Compound; Space group; System; Method; Remark; Result
Ta(110)–BaF2(110) interface; -; -; ML-r2SCAN+rVV10; this method failed a lab check; interfacial work of separation 0.68 J m-2
Cs14GeP24; R3, #146; temperature: 300 K; ML-r2SCAN+rVV10; -; phonon thermal conductivity of the isotopically pure crystal 0.246 W/(m·K)
(3-2-12)-oriented KTl2ScCl6 surface; R-3, #148; -; ML-r2SCAN+rVV10; -; ionization potential 6.95 eV
Ni3MoTe4; P-43m, #215; -; ML-r2SCAN; -; plasma frequency ωp 1.97 eV
YB12(100)/SnTe(110) interface; -; -; ML-r2SCAN+rVV10; this method failed a lab check; interfacial work of separation 1.23 J m-2
CuAu3(111) on top of Ge(100); -; -; ML-r2SCAN+rVV10 with HSE06 band edges; this method failed a lab check; n-type barrier height 0.67 eV
Ta4WZnN4; C2; -; ML-r2SCAN; -; formation enthalpy -0.91 eV/atom
non-crystalline Hf14.5Si13.4Y6.5O65.6; -; -; ML-r2SCAN+rVV10; a learned potential made the glass; elastic modulus 105 GPa
NaTaO3/Ba0.5Ra0.5HfO3 on Sr0.5Ca0.5Zr0.5Ti0.5O3(001); -; -; an ML model of a dielectric-dependent hybrid + SOC; this method failed a lab check; ΔEc (Ba0.5Ra0.5HfO3 relative to NaTaO3) 1.30 eV
BeZrO3; Pm-3m; neutral O vacancy, O-rich; ML-r2SCAN; -; ΔEf 5.04 eV
(511)-oriented NaZnAs surface; F-43m, #216; -; ML-r2SCAN+rVV10; -; ionization potential 3.37 eV
Cu2NiSi; I-4m2, #119; -; ML-PBEsol; -; G 57 GPa